Machine-learning estimates, not calculations

Compound, Symmetry, Case, Theory, Result
m-HfO2, -, Sr at a Hf site beside Ba substituting for Hf, ML-HSE06, energy gain upon Ba_Hf(0) + Sr_Hf(0) → Ba_Hf–Sr_Hf(0) 1.71 eV
zinc-blende AlAs, F-43m, Ta-on-Al substitution with the Mg_Al substitutional defect as its nearest neighbour, ML-HSE06, energy gain upon Mg_Al(-1) + Ta_Al(0) → Mg_Al–Ta_Al(-1) 0.07 eV
θ-Al2O3, -, As on O's site next to a vacancy of O, ML-predicted HSE06, association energy for As_O(+3) + v_O(+2) → As_O–v_O(+5) -2.01 eV
α-quartz SiO2, -, Cu on Si's site next to interstitial F, ML-predicted HSE06, fixed-charge binding energy for Cu_Si(-2) + F_i(-1) → Cu_Si–F_i(-3) -0.83 eV